ML estimates for materials that may not exist (not first-principles results)

ML-r2SCAN run on Nb3Rh3Ir2 (space group Pmmm) finished: unscreened plasma frequency = 5.17 eV
ML-r2SCAN run on Ba3Zn2In (space group P4/mmm, #123) finished: unscreened plasma frequency = 3.99 eV
ML-r2SCAN run on Fe3Pd12Ag (space group P4/mmm, #123) finished: unscreened plasma frequency = 5.24 eV
ML-r2SCAN run on NbNi14Al (space group P4/mmm, #123) finished: unscreened plasma frequency = 2.93 eV
ML-r2SCAN run on W12SiB35 (space group C2, #5) finished: unscreened plasma frequency = 2.74 eV
ML-r2SCAN+rVV10 run on BaGe3IrPd3 (space group P4/nmm, #129) finished: unscreened plasma frequency = 4.26 eV
ML-r2SCAN, from the Fermi surface run on SrGa5 (space group Cmcm, #63) finished: average plasma frequency = 4.38 eV
ML-r2SCAN run on Cr2CoIr8 (space group C2/m, #12) finished: unscreened plasma frequency = 3.39 eV
ML-r2SCAN run on Ag2InGa2 (space group P63/mmc, #194) finished: unscreened plasma frequency = 6.90 eV
ML-r2SCAN run on AlInCu2Sn (space group R-3m, #166) finished: unscreened plasma frequency = 7.06 eV
ML-r2SCAN run on Hf9Ti2GeN8 (space group P-3m1, #164) finished: unscreened plasma frequency = 3.44 eV
ML-r2SCAN run on Ba3Sr3Cu5SnN (space group Pmmn, #59) finished: unscreened plasma frequency = 1.75 eV
ML-r2SCAN run on Pu12Cu5Mo5Au2 (space group R-3m, #166) finished: unscreened plasma frequency = 1.58 eV
ML-r2SCAN run on Ta6Nb4Fe3NiW2 (space group P21/m, #11) finished: unscreened plasma frequency = 2.70 eV
ML-r2SCAN run on MnCoIr2 (space group I-4m2, #119) finished: unscreened plasma frequency = 3.84 eV
ML-r2SCAN run on SnPtGa4 (space group Cmcm, #63) finished: unscreened plasma frequency = 5.52 eV
ML-r2SCAN run on BaCa3Mg3 (space group Cmmm, #65) finished: unscreened plasma frequency = 3.12 eV
ML-r2SCAN run on LaSc2B4P2Ir6 (space group Pmm2, #25) finished: unscreened plasma frequency = 3.46 eV
ML-r2SCAN, from the Fermi surface run on MnCa3Os2O9 (space group Pmc21, #26) finished: average plasma frequency = 1.07 eV
ML-r2SCAN run on Mo5Mn3 (space group P63/mcm, #193) finished: unscreened plasma frequency = 2.45 eV
ML-r2SCAN run on Ga9Ni22Rh4 (space group I4/mmm, #139) finished: unscreened plasma frequency = 2.97 eV
ML-r2SCAN run on Ca10Zn5Ni3 (space group C2/m) finished: unscreened plasma frequency = 2.64 eV
ML-r2SCAN run on Sc6AlN (space group R-3, #148) finished: unscreened plasma frequency = 1.71 eV
ML-r2SCAN run on ordered VW0.2Mo0.8 (space group Pnma, #62) finished: unscreened plasma frequency = 6.75 eV